Predictions of a model fitted to DFT (not simulated directly)

## orthorhombic CrB4(001) deposited on cubic RuAl(110)
ML-r²SCAN+rVV10 results
remark: this method failed a lab check
work of separation: 4.89 J/m²

## CaLa2O4 [#227], Li-for-Ca substitution
ML-r²SCAN with HSE06 band edges results
remark: further charges may be stable
transition level above valence band (0/-1): 1.01 eV

## TaMn2Co3 [P2/m]
ML-PBEsol results
resistivity at 300 K: 44.9 μΩ cm

## Co3NiSi4 [#6]
ML-r2SCAN results
formation energy: -0.43 eV per atom

## BaSnAsP [#24], (001)-oriented surface
ML-RPBE results
adsorption energy of C by RPBE: 3.77 eV

## Si0.72Y0.28O0.93N0.62 glass
ML-r2SCAN results
remark: a learned potential made the glass
static dielectric constant: 10.1

## monolayer HfSe2 supported on TiSe2
ML-r²SCAN+rVV10 with HSE06 band edges results
remark: this method failed a lab check
electron barrier: 0.66 eV

## Mg5Ga6O14 [#51], O-site vacancy, in the growth that favours it most
ML-r²SCAN with HSE06 band edges results
remark: further charges may be stable
formation energy with Fermi level in mid gap: 0.56 eV